These calculated values have been blurred a little, so none is exact

Crystal & Case & Functional & Remark & Result \\
\hline
h-boron nitride & nitrogen-carbon pair (N_B–C_B) & approximate HSE06 & some electrons of C_B–N_B(-2) may be the host's own; the host may rearrange around N_B(-1) & binding energy Eb (positive if bound) for C_B^{1-} + N_B^{1-} ⇌ (C_B-N_B)^{2-} 2.2 eV \\
AlAs (aluminum arsenide) & vacancy-oxygen pair (V_As–O_As) & approximate HSE06 & the host may rearrange around O_As–v_As(0); O_As–v_As can rearrange into a lower defect & binding energy Eb (positive if bound) for neutral defects 1.69 eV \\
Si (silicon) & nickel-boron pair (Ni_i–B_Si) & approximate HSE06 & - & binding energy Eb (positive if bound) for B_Si^{1-} + Ni_i^{0} ⇌ (B_Si-Ni_i)^{1-} 0 eV \\
alpha-alumina & fluorine-calcium pair (F_O–Ca_Al) & approximate HSE06 & - & binding energy Eb (positive if bound) for Ca_Al^{1+} + F_O^{1+} ⇌ (Ca_Al-F_O)^{2+} 0.5 eV \\